Rough figures, taken from calculations and perturbed at random

Task: estimate the approximate hybrid DFT (HSE06) result for the Sc_Hf–Ta_Hf center in monoclinic hafnium dioxide.
Answer: binding energy of the complex for (Sc_Hf-Ta_Hf) (q = -1) formed from Sc_Hf (q = -1) + Ta_Hf (q = 0) (positive means attraction) -0.17 eV